These calculated values have been blurred a little, so none is exact

approximate HSE06 run on wurtzite AlN, complex of a vacancy on the N sublattice and substitutional Hf on the Al site at nearest-neighbour separation finished: thermodynamic charge transition level (0/-1) from the valence band = 4.13 eV
approximate HSE06 run on zinc-blende SiC, H interstitial as a nearest neighbour of Al on the Si sublattice finished: pair binding energy for a Fermi level at mid-gap = 1.54 eV
approximate HSE06 run on θ-Al2O3, Hf on the Al sublattice and an empty Al lattice site side by side finished: 0/-1 ionization level above the VBM = 1.22 eV
approximate HSE06 run on monoclinic HfO2, single H interstitial next to C on the O sublattice finished: binding energy (Fermi level at mid-gap) = 1.7 eV